# Properties predicted by machine learning for real and hypothetical materials

## Sr₂ZrO₃F₂ [P4/nmm]
ML-r2SCAN results
ZPE: 50 meV per atom

## Mg2SeS [R3m]
ML-r2SCAN+rVV10 and r2SCAN results
maximum g33 over all directions: 109 mV m/N